Rough figures, taken from calculations and perturbed at random.

Method: approximate HSE06; property: impurity energy difference (Al0.25Ga0.75N bulk minus GaN bulk); structure: Al0.25Ga0.75N on (0001) GaN with P substitution for N at the interface (2.85×10¹⁴ per cm²); value: 0.26 eV.
Entry for C in place of Ge or Si at the interface of Ge on Si(001) (1.69×10¹⁴ per cm²): approximate r2SCAN partitioning energy (bulk Ge minus bulk Si) = about 0.23 eV.
For reference, the approximate r2SCAN partition energy in Si0.75Ge0.25 relative to Si for Si0.75Ge0.25 on (110) Si with Zn substitution for either Ge or Si at the interface (1.19×10¹⁴ per cm²) (remark: the alloy is an ordered stand-in) is -0.23 eV.
Evaluating the partition energy ΔE (in Si − in Si0.75Ge0.25) for interstitial copper at the interface of silicon grown on (001)-oriented Si0.75Ge0.25 (1.66×10¹⁴ per cm²) (remark: the alloy is an ordered stand-in) with approximate HSE06 gives -0.08 eV.
For interstitial hydrogen at the interface of germanium grown on (001)-oriented Si0.25Ge0.75 (1.59×10¹⁴ per cm²) (remark: the alloy is an ordered stand-in), the approximate HSE06 partition energy ΔE (in Ge − in Si0.25Ge0.75) is 0.1 eV.
The approximate HSE06 result for the impurity energy difference (AlN bulk minus GaN bulk) of P in place of N at the interface of AlN on GaN(0001) (2.85×10¹⁴ per cm²) is about 1.4 eV.
In this work, the impurity energy difference (AlN bulk minus GaN bulk) for Al- or Ga-site Cd at the AlN-on-GaN(0001) interface (2.85×10¹⁴ per cm²) at the approximate r2SCAN level is 0.08 eV.
If approximate r2SCAN is used for Si0.5Ge0.5 on (111) Si with Sn substitution for either Ge or Si at the interface (1.95×10¹⁴ per cm²) (remark: the alloy is an ordered stand-in), the resulting partition energy in Si0.5Ge0.5 relative to Si is -0.09 eV.
With the approximate HSE06 functional, the partition energy in Si0.5Ge0.5 relative to Si for Si0.5Ge0.5 on (111) Si with Tl substitution for either Ge or Si at the interface (1.95×10¹⁴ per cm²) (remark: the alloy is an ordered stand-in) works out to -0.28 eV.
Next is Si0.5Ge0.5 on (001) Si with Al substitution for either Ge or Si at the interface (1.69×10¹⁴ per cm²) (remark: the alloy is an ordered stand-in), where approximate r2SCAN puts the partition energy in Si0.5Ge0.5 relative to Si at -0.43 eV.
